Neural-network predictions for materials that may not exist

* amorphous Ag44Ga33In23 oxide: ML-r²SCAN (remark: a learned potential made the glass) static dielectric constant 14.7